Estimates, from a fitted model

Columns: ML-estimated formation enthalpy [eV/atom]; ML-estimated melting temperature [K]; ML-estimated total thermal conductivity [W/m·K]; ML-estimated compression modulus [GPa]; ML-estimated Debye temperature [kelvins]
Br4Os: -0.31, 500, 1.41, 13.0, 121
Ti0.6Cr2.4: -0.01, 1900, 36.9, 194, 540
Li0.95P0.05NbO3: -2.78, 1500, 3.70, 124, 537
Zr4N2S5: -1.87, 1900, 3.64, 100, 380
CaReH4BrO6: -1.59, 710, 1.31, 28.8, 261
HTeY: -1.27, 1700, 3.72, 70, 319
SnTa4: -0.11, 2300, 12.6, 191, 228
BaGe3O9RbSc: -2.58, 1700, 1.92, 79, 401
O5SW: -1.70, 750, 3.31, 27.0, 271
YCo0.97Ni0.03O2.968: -2.64, 2100, 4.66, 197, 522
CoHf7: -0.14, 1800, 8.6, 109, 201
BiCl4K: -1.45, 660, 0.55, 17.3, 153
AuIF6: -1.27, 380, 0.66, 16.7, 145
Ca7Cl2F12 (space group P-6, No. 174): -4.01, 1400, 2.82, 76, 435
OSn4: -0.48, 620, 16.2, 54, 185
Mg3Ni7Y: -0.30, 1400, 23.9, 117, 382
TaPt0.9Pd2.1: -0.50, 2000, 42.7, 237, 305
O2Ti5: -1.70, 2000, 5.3, 178, 496
Au5Ba2F24Sb: -1.94, 560, 0.86, 17.2, 149
TaCu0.04Ag2.96S4: -0.54, 1100, 0.97, 24.4, 156
GeNiO3: -1.72, 1900, 9.7, 203, 607
Bi2O27P6TeZn6: -2.09, 1300, 1.68, 87, 401
Lu2Te3: -1.47, 1800, 1.87, 39.4, 184
BFe6S3: -0.37, 1300, 2.79, 140, 413
La17Sn4: -0.42, 1400, 7.4, 35.9, 171
BiS0.64Se0.36I: -0.39, 800, 0.60, 23.6, 133
O7Pr2S2Sc4: -3.63, 2200, 4.35, 137, 481
NdO4Sb: -2.66, 2000, 4.78, 145, 421
H2Se25Zr12 (space group C2/m, No. 12): -1.40, 1400, 1.77, 35.2, 201
IAgO2F2 (space group Cmcm): -0.85, 510, 0.417, 27.4, 162
ClFeS: -0.81, 910, 4.95, 29.7, 260
ReSe3F: -0.64, 860, 1.65, 29.1, 184